ML-r2SCAN with HSE06's shift predicts that amorphous Te42Pb31Cu15Si12 oxide (remark: a learned potential made the glass; this method failed a lab check) has a predicted optical band gap (Tauc) of 3.50 eV.
ML-r2SCAN with HSE06's shift predicts that Si0.38Ge0.33Hf0.29O2 glass (remark: a learned potential made the glass; this method failed a lab check) has a predicted optical band gap (Tauc) of 5.62 eV.
ML-r2SCAN with HSE06's shift gives Hf0.73Ca0.16B0.11OxNy glass (N/(N+O) = 0.5) (remark: a learned potential made the glass; this method failed a lab check) a predicted optical band gap (Tauc) of 3.34 eV.
ML-r2SCAN with HSE06's shift gives Te0.65Nb0.15Ti0.1Bi0.1O2.025 glass (remark: a learned potential made the glass; this method failed a lab check) a predicted optical band gap (Tauc) of 3.58 eV.
ML-r2SCAN with HSE06's shift predicts that Ge16S21Te63 glass (remark: a learned potential made the glass; this method failed a lab check) has a predicted optical band gap (Tauc) of 0.72 eV.
ML-r2SCAN with HSE06's shift gives amorphous Nb90Al10 oxynitride with 93% N (remark: a learned potential made the glass; this method failed a lab check) a predicted optical band gap (Tauc) of 2.72 eV.
ML-r2SCAN with HSE06's shift predicts that Hf0.79Al0.21OxNy glass (N/(N+O) = 0.47) (remark: a learned potential made the glass; this method failed a lab check) has a predicted optical band gap (Tauc) of 3.42 eV.
ML-r2SCAN with HSE06's shift gives amorphous Nb51Al49 oxide (remark: a learned potential made the glass; this method failed a lab check) a predicted optical band gap (Tauc) of 4.35 eV.
ML-r2SCAN with HSE06's shift gives Zr0.62Ti0.26La0.09Hf0.03O1.955 glass (remark: a learned potential made the glass; this method failed a lab check) a predicted optical band gap (Tauc) of 4.44 eV.
ML-r2SCAN with HSE06's shift predicts that Si0.39Ca0.24Sr0.23B0.14OxNy glass (N/(N+O) = 0.28) (remark: a learned potential made the glass; this method failed a lab check) has a predicted optical band gap (Tauc) of 4.82 eV.
ML-r2SCAN with HSE06's shift predicts that amorphous Si51K49 oxide (remark: a learned potential made the glass; this method failed a lab check) has a predicted optical band gap (Tauc) of 5.48 eV.
ML-r2SCAN with HSE06's shift gives As19Si81 glass (remark: a learned potential made the glass; this method failed a lab check) a predicted optical band gap (Tauc) of 1.38 eV.
ML-r2SCAN with HSE06's shift gives amorphous Te77Al23 oxide (remark: a learned potential made the glass; this method failed a lab check) a predicted optical band gap (Tauc) of 3.70 eV.
ML-r2SCAN with HSE06's shift predicts that amorphous Ge13Se39Ca48 (remark: a learned potential made the glass; this method failed a lab check) has a predicted optical band gap (Tauc) of 2.18 eV.
ML-r2SCAN with HSE06's shift predicts that Si0.71B0.17Al0.12OxNy glass (N/(N+O) = 0.07) (remark: a learned potential made the glass; this method failed a lab check) has a predicted optical band gap (Tauc) of 6.73 eV.
ML-r2SCAN with HSE06's shift predicts that amorphous Hf75Zr17Pb8 oxide (remark: a learned potential made the glass; this method failed a lab check) has a predicted optical band gap (Tauc) of 4.70 eV.
ML-r2SCAN with HSE06's shift predicts that Ge0.75Ta0.17Ti0.08O2.085 glass (remark: a learned potential made the glass; this method failed a lab check) has a predicted optical band gap (Tauc) of 4.98 eV.
ML-r2SCAN with HSE06's shift predicts that amorphous Ge24Se67Sn9 (remark: a learned potential made the glass; this method failed a lab check) has a predicted optical band gap (Tauc) of 1.46 eV.
ML-r2SCAN with HSE06's shift predicts that As36Ge25Te39 glass (remark: a learned potential made the glass; this method failed a lab check) has a predicted optical band gap (Tauc) of 0.61 eV.
ML-r2SCAN with HSE06's shift predicts that La38Mo3Se59 glass (remark: a learned potential made the glass; this method failed a lab check) has a predicted optical band gap (Tauc) of 2.31 eV.
ML-r2SCAN with HSE06's shift gives As25Cr21Ge20Se34 glass (remark: a learned potential made the glass; this method failed a lab check) a predicted optical band gap (Tauc) of 1.32 eV.
ML-r2SCAN with HSE06's shift predicts that non-crystalline Ba57In18Ta25 (remark: a learned potential made the glass; this method failed a lab check) has a predicted optical band gap (Tauc) of 1.92 eV.
ML-r2SCAN with HSE06's shift predicts that Te0.53Y0.39Ti0.08O1.805 glass (remark: a learned potential made the glass; this method failed a lab check) has a predicted optical band gap (Tauc) of 3.80 eV.
ML-r2SCAN with HSE06's shift gives As20Ge46Se34 glass (remark: a learned potential made the glass; this method failed a lab check) a predicted optical band gap (Tauc) of 0.66 eV.